# Surrogate-model predictions for materials that may not exist

formula, space group, case, functional, activation barrier for hopping [eV]
HgSr2O3, R-3m, "interstitial Sr (Sr_i) diffusion, ion charge: 2, path: the easiest", ML-r2SCAN on a learned potential's paths, 0.56
Pb2Si3O8, C2/m, "interstitial Pb (Pb_i) diffusion, ion charge: 2, path: the easiest", ML-r2SCAN+rVV10 on a learned potential's paths, 0.46
Si2Se3, Pnma, "Se migration by the interstitial mechanism, path: the easiest", ML-HSE06 on a learned potential's paths, 0.43
La3LuO7, Cmcm, "La vacancy (V_La) diffusion, ion charge: 3, path: the easiest", ML-HSE06 on a learned potential's paths, 1.68
Re3Ni2, R-3m, "Ni vacancy (V_Ni) diffusion, path: the easiest", ML-r2SCAN on a learned potential's paths, 1.60
Fr2SiP2, Ibam, "interstitial P (P_i) diffusion, path: the easiest", ML-HSE06 on a learned potential's paths, 0.55
Er3Sb5O12, I-43m, "Er vacancy (V_Er) diffusion, ion charge: 3, path: the easiest", ML-HSE06 on a learned potential's paths, 2.56
La7YAl8O24, Pm-3m, "O migration by the vacancy mechanism, charge: 2, path: the easiest", ML-r2SCAN on a learned potential's paths, 0.75
ordered AlSb0.25As0.75, P-43m, "Al vacancy (V_Al) diffusion, ion charge: 3, path: the easiest", ML-r2SCAN+rVV10 on a learned potential's paths, 1.57
Zn2(TeO3)I2, Pccn, "Zn migration by the interstitial mechanism, charge: 2, path: the easiest", ML-HSE06 on a learned potential's paths, 0.58
CuTiO3, R-3, "Cu vacancy (V_Cu) diffusion, ion charge: 2, path: the easiest", ML-r2SCAN on a learned potential's paths, 1.13
ScIn5S9, P63cm, "S vacancy (V_S) diffusion, ion charge: -2, path: the easiest", ML-r2SCAN+rVV10 on a learned potential's paths, 1.06
Eu2SnS4, P21/m, "Eu migration by the vacancy mechanism, charge: 2, path: the easiest", ML-HSE06 on a learned potential's paths, 1.17
WGe3O8, Immm, "O vacancy (V_O) diffusion, path: the easiest", ML-r2SCAN on a learned potential's paths, 1.38
MgIn6WO12, P-1, "Mg vacancy (V_Mg) diffusion, ion charge: 3, path: the easiest", ML-HSE06 on a learned potential's paths, 2.77
Sr3AgOsO6, R-3c, "O vacancy (V_O) diffusion, ion charge: -2, path: the easiest", ML-HSE06 on a learned potential's paths, 1.02
Y2NiRuO6, P21/c, "Y migration by the vacancy mechanism, charge: 3, path: the easiest", ML-r2SCAN+U on a learned potential's paths, 2.51
Ti5Si3, I4/mcm, "Ti vacancy (V_Ti) diffusion, path: the easiest", ML-r2SCAN on a learned potential's paths, 0.90
C4H4ClNOS, P21/c, "S vacancy (V_S) diffusion, ion charge: 2, path: the easiest", ML-r2SCAN on a learned potential's paths, 0.93
Rb3Ac2AuS4, R-3m, "Rb migration by the vacancy mechanism, charge: 2, path: the easiest", ML-r2SCAN+rVV10 on a learned potential's paths, 0.65
Sr3In2O6, I4/mmm, "interstitial Sr (Sr_i) diffusion, ion charge: 2, path: the easiest", ML-HSE06 on a learned potential's paths, 0.60
CsYSiO4, P21/m, "Cs vacancy (V_Cs) diffusion, ion charge: 2, path: the easiest", ML-r2SCAN on a learned potential's paths, 0.59
MgCd7Se8, F-43m, "Se migration by the interstitial mechanism, path: the easiest", ML-r2SCAN+rVV10 on a learned potential's paths, 0.29
C11H17NO5, P21, "O vacancy (V_O) diffusion, ion charge: -2, path: the easiest", ML-r2SCAN on a learned potential's paths, 1.02
Si5O(AsO4)6, P-31c, "Si migration by the vacancy mechanism, charge: 1, path: the easiest", ML-r2SCAN on a learned potential's paths, 2.58
C9H7ClN2O2, P-1, "O vacancy (V_O) diffusion, ion charge: -2, path: the easiest", ML-r2SCAN on a learned potential's paths, 1.01
La2Pd5Ga5, Pmmm, "interstitial Ga (Ga_i) diffusion, path: the easiest", ML-r2SCAN on a learned potential's paths, 0.41
TlZr4Te5, P-6m2, "Te vacancy (V_Te) diffusion, path: the easiest", ML-r2SCAN on a learned potential's paths, 1.72
GdLu2N3, C2221, "N vacancy (V_N) diffusion, ion charge: -3, path: the easiest", ML-HSE06 on a learned potential's paths, 2.22
Zn3BN3, P63/mmc, "Zn migration by the vacancy mechanism, charge: 2, path: the easiest", ML-r2SCAN on a learned potential's paths, 0.75
SrAlSiN3, Pmc21, "Al vacancy (V_Al) diffusion, ion charge: 3, path: the easiest", ML-r2SCAN on a learned potential's paths, 2.39
PbBe35(CN2)36, I-42m, "interstitial Be (Be_i) diffusion, ion charge: 3, path: the easiest", ML-HSE06 on a learned potential's paths, 0.95